formula  symmetry  system  method  remark  result
VPt₂Ga  Pnma  -  ML-r²SCAN  -  intraband plasma frequency 2.2 eV
YPt₂ on an AlN (101̄0) substrate  -  -  ML-r²SCAN with HSE06 band edges  this method failed a lab check  n-type barrier height 3.1 eV
Se  P3₁21  In on a lattice site  ML-HSE  further charges may be stable  ε(0/1−) − E_v 0.8 eV
junction between Si₀.₈₁₂₅Ge₀.₁₈₇₅ and Zn₀.₄₃₇₅Cd₀.₅₆₂₅S, strained to Si₀.₇₅Ge₀.₂₅ (001)  -  -  ML-HSE06+SOC  this method failed a lab check  VBM of Si₀.₈₁₂₅Ge₀.₁₈₇₅ relative to Zn₀.₄₃₇₅Cd₀.₅₆₂₅S 1.3 eV